* TaTiWMo3 (P21/m): ML-r2SCAN meta-GGA interband ε2 (1.5 eV) 32.2